Estimates for ideal, clean interfaces

| Compound | Method | Work of separation [J/m²] |
|---|---|---|
| TiSi2(111) [Fddd] covered by α-Ta(110) | surrogate r2SCAN+rVV10 | 3.88 |
| P42/m PdS(110) on P21/m ZrS3(001) | surrogate r2SCAN+rVV10 | 0.2 |